# Estimates from a network trained on simulations for possibly hypothetical materials

When a N_P center in BaCuSi2P3 (space group P21/m) (in the growth that favours it most) is calculated with ML-r²SCAN with HSE06 band edges (remark: further charges may be stable), the formation energy with the Fermi level at midgap is 1.9 eV.

When interstitial H in MgAl2C2 (space group P-3m1) (in the growth that favours it most) is calculated with ML-r²SCAN with HSE06 band edges (remark: further charges may be stable), the formation energy with the Fermi level at midgap is 1.7 eV.

We ran an ML model of the study of a defect (r²SCAN, against HSE06's band edges) on a H_i center in BaSr3Ti4O12 (space group P4/mmm) (remark: further charges may be stable) and found that its mid-gap defect formation energy in the most favourable chemical-potential limit is 0.3 eV.

We ran ML-r²SCAN with HSE06 band edges on a Li_Sb center in KSbTe3O12·H2O (space group P1) (in the growth that favours it most) (remark: further charges may be stable) and found that its formation energy with the Fermi level at midgap is 4.7 eV.

When O on S's site in CdIn2SSe3 (space group P1) (in the growth that favours it most) is calculated with ML-r²SCAN+rVV10 with HSE06 band edges (remark: further charges may be stable), the formation energy with the Fermi level at midgap is 0.9 eV.

We ran an ML model of the study of a defect (r²SCAN, against HSE06's band edges, with one trapped carrier's self-interaction removed) on Te on Zr's site in ZrO2 (space group P21/c) (remark: further charges may be stable) and found that its mid-gap defect formation energy in the most favourable chemical-potential limit is 1.9 eV.

When a H_i center in Ca3Al3SbSi2O14 (space group P321) is calculated with an ML model of the study of a defect (r²SCAN, against HSE06's band edges) (remark: further charges may be stable), the mid-gap defect formation energy in the most favourable chemical-potential limit is 0.8 eV.

When a Ca_W center in BiCuW2O8 (space group P-1) (in the growth that favours it most) is calculated with ML-r²SCAN with HSE06 band edges (remark: further charges may be stable), the formation energy with the Fermi level at midgap is 1.4 eV.

When a Sc_Al center in ordered Ga0.5Al0.5As (space group I-42d) (in the growth that favours it most) is calculated with ML-r²SCAN with HSE06 band edges (remark: further charges may be stable), the formation energy with the Fermi level at midgap is 1.5 eV.

We ran ML-r²SCAN+rVV10 with HSE06 band edges on a V_Na center in Na2CuP (space group Pnma) (in the growth that favours it most) (remark: further charges may be stable) and found that its formation energy with the Fermi level at midgap is 0.6 eV.

When a H_i center in SrGaTaO5 (space group C2/c) (in the growth that favours it most) is calculated with ML-r²SCAN with HSE06 band edges (remark: further charges may be stable), the formation energy with the Fermi level at midgap is 0.3 eV.

When a Mg_i center in MgSc2As2O9 (space group Cm) (in the growth that favours it most) is calculated with ML-r²SCAN+rVV10 with HSE06 band edges (remark: further charges may be stable), the formation energy with the Fermi level at midgap is 1.9 eV.

When a Mg_i center in BAs (space group F-43m) is calculated with an ML model of the study of a defect (r²SCAN+rVV10, against HSE06's band edges) (remark: further charges may be stable), the mid-gap defect formation energy in the most favourable chemical-potential limit is 5.0 eV.

We ran ML-r²SCAN with HSE06 band edges on a Na_Ta center in Na2TaNbO6 (space group Pc) (in the growth that favours it most) (remark: further charges may be stable) and found that its formation energy with the Fermi level at midgap is 3.3 eV.

When a Li_i center in ZnSnO3 (space group R-3c) (in the growth that favours it most) is calculated with ML-r²SCAN with HSE06 band edges (remark: further charges may be stable), the formation energy with the Fermi level at midgap is -0.2 eV.

When an Al_Mg center in CaMg2N2 (space group P-3m1) (in the growth that favours it most) is calculated with ML-r²SCAN with HSE06 band edges (remark: further charges may be stable), the formation energy with the Fermi level at midgap is 0.0 eV.

When a Sb_Sn center in ordered SnTe0.25Se0.75 (space group Pmn21) is calculated with an ML model of the study of a defect (r²SCAN+rVV10, against HSE06's band edges) (remark: further charges may be stable), the mid-gap defect formation energy in the most favourable chemical-potential limit is 0.5 eV.

We ran ML-r²SCAN+rVV10 with HSE06 band edges on a V_Cu center in kesterite-type Cu2ZnGeTe4 (in the growth that favours it most) (remark: further charges may be stable) and found that its formation energy with the Fermi level at midgap is 0.0 eV.

When an Al_Mg center in Ag2MgSnS4 (space group I-4) (in the growth that favours it most) is calculated with ML-r²SCAN with HSE06 band edges (remark: further charges may be stable), the formation energy with the Fermi level at midgap is 0.2 eV.

We ran ML-r²SCAN with HSE06 band edges on a Si_Ga center in MgGa2O4 (space group Pnma) (in the growth that favours it most) (remark: further charges may be stable) and found that its formation energy with the Fermi level at midgap is -0.1 eV.

We ran ML-r²SCAN with HSE06 band edges on an Al_Zn center in Ba2ZnO3 (space group C2/c) (in the growth that favours it most) (remark: further charges may be stable) and found that its formation energy with the Fermi level at midgap is -0.5 eV.

We ran ML-r²SCAN with HSE06 band edges on interstitial O in CaTiO3 (space group R-3) (in the growth that favours it most) (remark: further charges may be stable) and found that its formation energy with the Fermi level at midgap is 2.1 eV.

We ran ML-r²SCAN with HSE06 band edges on Br vacancy in HgSbTe2Br (space group Pnma) (in the growth that favours it most) (remark: further charges may be stable) and found that its formation energy with the Fermi level at midgap is 0.5 eV.

We ran ML-r²SCAN with HSE06 band edges on a W_Ca center in Ca3WO6 (space group P21/c) (in the growth that favours it most) (remark: further charges may be stable) and found that its formation energy with the Fermi level at midgap is -2.1 eV.

We ran ML-r²SCAN with HSE06 band edges on an O_i center in Hf3SnO8 (space group P-43m) (in the growth that favours it most) (remark: further charges may be stable) and found that its formation energy with the Fermi level at midgap is 2.2 eV.

When Pb on S's site in Cu7PS6 (space group P213) is calculated with an ML model of the study of a defect (r²SCAN+rVV10, against HSE06's band edges) (remark: further charges may be stable), the mid-gap defect formation energy in the most favourable chemical-potential limit is 2.6 eV.

When a P_i center in Mg8Hg3ZnS12 (space group P1) (in the growth that favours it most) is calculated with ML-r²SCAN+rVV10 with HSE06 band edges (remark: further charges may be stable), the formation energy with the Fermi level at midgap is 2.5 eV.

When a Sc_Te center in InTe (space group R-3m) (in the growth that favours it most) is calculated with ML-r²SCAN+rVV10 with HSE06 band edges (remark: further charges may be stable), the formation energy with the Fermi level at midgap is 2.6 eV.

When a Ca_Ge center in Ca3Ge2P4 (space group P21/c) (in the growth that favours it most) is calculated with ML-r²SCAN+rVV10 with HSE06 band edges (remark: further charges may be stable), the formation energy with the Fermi level at midgap is 2.3 eV.

We ran ML-r²SCAN with HSE06 band edges on interstitial C in LaZnAsO (space group P4/nmm) (in the growth that favours it most) (remark: further charges may be stable) and found that its formation energy with the Fermi level at midgap is 4.4 eV.

We ran ML-r²SCAN with HSE06 band edges on an Al_i center in Bi25AlO39 (space group P1) (in the growth that favours it most) (remark: further charges may be stable) and found that its formation energy with the Fermi level at midgap is 1.5 eV.

When a Cl_i center in TeO2 (space group P212121) is calculated with an ML model of the study of a defect (r²SCAN, against HSE06's band edges) (remark: further charges may be stable), the mid-gap defect formation energy in the most favourable chemical-potential limit is 2.0 eV.